| formula | theory | grain boundary segregation free energy [eV] |
|---|---|---|
| Ru host with In solute at T = 900 K | ML-DFT (r2SCAN) | -0.72 |